None of the values below was calculated or measured; each is a machine-learned estimate of what the named method would yield. Some random noise has been added.

The value we adopt for the surrogate DFT (r2SCAN) interfacial segregation energy of an extra Co atom between lattice sites at the junction of Mo (bcc) and Si(110) (remark: an idealized interface) is -2.49 eV.
The surrogate hybrid DFT (HSE06) value of the total binding energy for a single In2N2V defect in diamond cubic Si (Fd-3m) (remark: all defects neutral) is 7.5 eV.
The surrogate hybrid DFT (HSE06) value of the cumulative binding energy for the BSnV complex in α-Ge (remark: all defects neutral) is 0.7 eV.
The value we adopt for the surrogate DFT (r2SCAN) interface segregation energy (lowest-energy interface site minus semiconductor bulk site) of Be on a host lattice site at the Ge(111) face beneath a layer of Yb (fcc) (remark: an idealized interface) is -0.3 eV.
Within the surrogate hybrid DFT (HSE06) approximation, the pair binding energy for neutral defects (energy released on pairing) for Bi on As's site next to interstitial Cl in CuAu-I ordered InGaAs2 (P-4m2, an ordered alloy) takes the value 0.21 eV.
For a film of Pb(001) on ζ-Fe2N-type Mo2C(101) with Mn at a coverage of 1/2 ML at the interface (remark: not checked against measurements), the interfacial work of separation expected from surrogate DFT (r2SCAN) is 1.7 J/m².
When the ScCu/Ge(110) interface with Al at a site normally held by Ge (remark: an idealized interface) is treated with surrogate DFT (r2SCAN), the dopant segregation energy (best interface site relative to the semiconductor interior, negative if the interface is preferred) is about -0.6 eV.
Here the attachment energy (one extra neutral interstitial joining a neutral cluster, positive if bound) for the Sn2V complex in Ge after capturing interstitial F is given by surrogate hybrid DFT (HSE06) as about 1.9 eV.
Modelling a layer of Au(001) on a substrate of rock salt-type TiN(001) with 0.80 ML of B sandwiched between them (remark: this method has passed no lab check, and failed one on pairs that react) with surrogate r2SCAN+rVV10, one finds that the separation energy per unit area (after relaxation, impurity kept on the side that minimizes the energy) is 2.0 J/m².
The relaxed separation energy per unit area for a layer of Mg(0001) on a substrate of β-YF3-type YF3(010) with 7.2 Zr atoms per square nanometre sandwiched between them (remark: not checked against measurements), according to surrogate DFT (r2SCAN), is 0.9 J/m².
Q: What is the surrogate hybrid DFT (HSE06) association energy for neutral pair from neutral constituents (energy cost of separating the pair) for the B-Cr pair (B_{Ge}–Cr_{Ge}) in α-Ge? A: 0.37 eV.
Turning to a defect pair of an O atom occupying a Si lattice site and W in an interstitial position in zinc blende Si0.5Ge0.5 (F-43m, No. 216, compositionally ordered alloy), the surrogate hybrid DFT (HSE06) binding energy (neutral pair from neutral constituents, energy cost of separating the pair) amounts to 2.09 eV.
Using surrogate DFT (r2SCAN), we find that the segregation energy (best interface site versus semiconductor bulk, negative values favour pile-up) for interstitial C at the interface of Ge(110) with an overlayer of Co (remark: an idealized interface) is -3.8 eV.
The short answer is that the surrogate hybrid DFT (HSE06) incremental interstitial binding energy for diamond cubic Si (Fd-3m) containing an interstitial Na atom attached to a cluster of one S substituted next to a vacancy (remark: all defects neutral) is 2.6 eV.
For a system consisting of the nearest-neighbour configuration of a vacant Te site and an extra Fe atom on the monolayer in MoTe2 monolayer (remark: all defects neutral), the surrogate hybrid DFT (HSE06) pairwise binding energy is 0.9 eV.
Property: segregation energy; system: the C_Si substitutional defect at the plane of contact between LaGa2 and Si(001) (remark: an idealized interface); surrogate DFT (r2SCAN) value: about -0.60 eV.
Surrogate hybrid DFT (HSE06) predicts the binding energy (positive if they attract) (between neutral defects) for a defect pair of a Br-on-Ge substitution and a Zr interstitial in zinc blende Si0.5Ge0.5 (F-43m, compositionally ordered alloy) to be about 2.8 eV.
The segregation energy (energy change on moving the dopant from inside the semiconductor to its most stable interface site) for the H interstitial at an interface site in the Zr3Cu4Si2/Si(110) stack (remark: an idealized interface), according to surrogate DFT (r2SCAN), is -1.5 eV.
